Estimates from a network trained on simulations for real and hypothetical materials (not first-principles results).

Formula & Symmetry & Case & Functional & Remark & Result \\
\hline
LuTaO4 & P2/c & interstitial B & an ML model of the study of a defect (r2SCAN, against HSE06's band edges) & further charges may be stable & defect's formation energy in mid-gap, under the growth that favours it 0.68 eV \\
NaHf2(AsO4)3 & R-3c & Si on As's site & ML-hybrid DFT (HSE06) & further charges may be stable & transition level above valence band (0/-1) 1.06 eV \\